These calculated values have been blurred a little, so none is exact.

Method: approximate HSE06; property: pair binding energy for neutral defects (energy released on pairing); structure: a vacancy of Ga next to interstitial H in zinc-blende GaP (F-43m) (remark: v_Ga can rearrange into a lower defect); value: 3.22 eV.
Note that the approximate HSE06 pair binding energy for neutral defects (energy released on pairing) for Si on Hf's site next to interstitial Cu in monoclinic HfO2 (P21/c) is 2.05 eV.
The approximate HSE06 data give the pair binding energy for neutral defects (energy released on pairing) for Ge on Ga's site next to Mg on Ga's site in wurtzite GaN (P63mc) as 3.43 eV.
In the case of Si incorporated on the La sublattice next to Sr incorporated on the La sublattice in hexagonal La2O3, the pair binding energy for neutral defects (energy released on pairing) from approximate HSE06 is 4.9 eV.
The value we adopt for the approximate HSE06 pair binding energy for neutral defects (energy released on pairing) of substitutional Sb next to C at an interstitial site in diamond cubic Si (Fd-3m) is 0.9 eV.
If you need the pair binding energy for neutral defects (energy released on pairing) for F incorporated on the O sublattice next to Ge incorporated on the Si sublattice in low quartz (SiO2) (remark: the host may rearrange around F_O(0)), approximate HSE06 gives about 1.2 eV.
The short answer is that the approximate HSE06 pair binding energy for neutral defects (energy released on pairing) for B incorporated on the Si sublattice next to Zr incorporated on the Si sublattice in alpha-quartz SiO2 (P3_221) is 0.40 eV.
The table lists the approximate HSE06 pair binding energy for neutral defects (energy released on pairing) for F on O's site next to F on O's site in rutile GeO2 (P42/mnm) as about -0.26 eV.
